Task: estimate the ML-DFT (r2SCAN) result for orthorhombic V-Zn-Ir compound V4Zn3Ir (Pmmm, orthorhombic).
Answer: spectral extent of optical hyperbolicity 0.000 eV

Task: estimate the ML-DFT (r2SCAN) result for Mg3Cu4Ge2 (P-62m).
Answer: spectral extent of optical hyperbolicity 0.000 eV

Task: estimate the ML-r2SCAN+rVV10 result for rhombohedral tantalum hafnium antimonide (TaHfSb2) (R-3m, rhombohedral).
Answer: spectral extent of optical hyperbolicity 0.000 eV

Task: estimate the ML-DFT (r2SCAN) result for Ca3TmHfZr3N6 (P2/c).
Answer: spectral extent of optical hyperbolicity 0.000 eV

Task: estimate the ML-DFT (r2SCAN) result for tetragonal Y5Sb4S (I4/mmm, tetragonal).
Answer: spectral extent of optical hyperbolicity 0.000 eV

Task: estimate the ML-DFT (r2SCAN) result for orthorhombic europium gold germanide (Eu2Au3Ge4) (Cmce, orthorhombic).
Answer: spectral extent of optical hyperbolicity 0.000 eV

Task: estimate the ML-DFT (r2SCAN) result for tetragonal Zr-Ta-Ni compound ZrTa8Ni18 (I4/mmm, tetragonal).
Answer: spectral extent of optical hyperbolicity 0.000 eV

Task: estimate the ML-DFT (r2SCAN) result for La2AgAu3Sn4 (P-4m2).
Answer: spectral extent of optical hyperbolicity 0.000 eV

Task: estimate the ML-DFT (r2SCAN) result for orthorhombic magnesium aluminum nitride (Mg2AlN) (Cmcm, orthorhombic).
Answer: spectral extent of optical hyperbolicity 1.241 eV

Q: What does ML-DFT (r2SCAN) give for orthorhombic Pd5OP2 (Immm, orthorhombic)?
A: The spectral extent of optical hyperbolicity is 0.000 eV.

Task: estimate the ML-DFT (r2SCAN) result for Ca2Ni2Sn (Immm).
Answer: spectral extent of optical hyperbolicity 0.060 eV

Task: estimate the ML-DFT (r2SCAN) result for hexagonal yttrium palladium gallium silicide (Y3PdGa3Si2) (P-62m, hexagonal).
Answer: spectral extent of optical hyperbolicity 0.000 eV

Q: What does ML-DFT (r2SCAN) give for monoclinic Ca-Y-Ir compound Ca3YIr (C2/m, monoclinic)?
A: The spectral extent of optical hyperbolicity is 0.000 eV.

Q: What does ML-DFT (r2SCAN) give for CaZnAg2Ga2 (P2/m)?
A: The spectral extent of optical hyperbolicity is 0.000 eV.

Task: estimate the ML-DFT (r2SCAN) result for hexagonal Y-Ca-Au compound Y2CaAu6 (P6/mmm, hexagonal).
Answer: spectral extent of optical hyperbolicity 0.000 eV

Task: estimate the ML-DFT (r2SCAN) result for Cu8Sb4In (P4/mnc).
Answer: spectral extent of optical hyperbolicity 0.000 eV